Estimates for ideal, clean interfaces

Formula, Theory, Remark, Work of separation [J/m²]
Na(110) on an YNi2(100) substrate, ML-estimated r2SCAN+rVV10, -, 1.2
I4/mmm In(101) on P42/mnm GeO2(100), ML-estimated r2SCAN+rVV10, this method failed a lab check: work of separation, 0.47
WSi2(001) on a V5Si3(100) substrate, ML-estimated r2SCAN+rVV10, -, 4.94
Im-3m V(100) on Fm-3m ThO2(110), ML-estimated r2SCAN+rVV10, this method failed a lab check: work of separation, 1.66
P42/mnm CoGa3(001) on P63/mmc Mg(10-11), ML-estimated r2SCAN+rVV10, -, 2.34
Fm-3m SnTe(110) on P42/mnm FeGa3(001), ML-estimated r2SCAN+rVV10, -, 1.19
RuO2(101) on a MgB9N(10-11) substrate, ML-estimated r2SCAN+rVV10, this method failed a lab check: work of separation, 3.25
Hf3Ge2(100) on a Pd3S(001) substrate, ML-estimated r2SCAN+rVV10, -, 3.99
Fd-3m ZrMo2(100) on P63/mmc Pt2Si3(10-10), ML-estimated r2SCAN+rVV10, -, 4.31
P-3m1 PtTe2(0001) on Pm-3m CoGa(110), ML-estimated r2SCAN+rVV10, -, 1.12
Ti3O(10-10) on a FeNi3(100) substrate, ML-estimated r2SCAN+rVV10, -, 4.77
P4132 Nb3Al2C(110) on Fm-3m GeTe(110), ML-estimated r2SCAN+rVV10, this method failed a lab check: work of separation, 2.07
Cr3C2(101) on a Ti(10-10) substrate, ML-estimated r2SCAN+rVV10, -, 5.66
Ga(010) in contact with NaCl(001) (rock salt type), ML-estimated r2SCAN+rVV10, this method failed a lab check: a work of adhesion's change between two substrates, 0.28
Fm-3m NaBr(100) on Fm-3m SrF2(111), ML-estimated r2SCAN+rVV10, -, 0.25
BAs(110) on a Ba2BiSbO6(11-20) substrate, ML-estimated r2SCAN+rVV10, -, 1.81
PdSe2(001) on a BaCu2O2(001) substrate, ML-estimated r2SCAN+rVV10, -, 0.89
Pd(111) on a Pt3Ge(101) substrate, ML-estimated r2SCAN+rVV10, -, 3.72
Cu2GeTe3(010) on a Cr2AlC(0001) substrate, ML-estimated r2SCAN+rVV10, -, 2.54
Bi(0001) on HfC(110) (rock salt structure), ML-estimated r2SCAN+rVV10, "this method has passed no lab check, and failed one on pairs that react", 1.79
Zr(0001) on MoO3(100) (molybdite structure), ML-estimated r2SCAN+rVV10, this method failed a lab check: a work of adhesion's change between two substrates, 4.87
Cd(0001) on a WS2(0001) substrate, ML-estimated r2SCAN+rVV10, this method failed a lab check: work of separation, 0.4
Ir(111) on a TaRuSb(110) substrate, ML-estimated r2SCAN+rVV10, this method failed a lab check: work of separation, 4.38
Nb2C(100) on a Pr2O2S(0001) substrate, ML-estimated r2SCAN+rVV10, this method failed a lab check: work of separation, 1.72